La2MgAu4Al3 (P-4m2, No. 115)
functional: ML-r²SCAN
plasma frequency: 4.20 eV

Li4ZnCrO6 (C2, No. 5)
functional: ML-r²SCAN
hole mass: 2.37 m_e

sodium peroxide (C2/m, No. 12)
functional: ML-r²SCAN
hole mass: 5.3 m_e

monolayer BiOBr on Ti(0001)
functional: ML-r²SCAN+rVV10
unrelaxed work of separation: 2.52 J/m²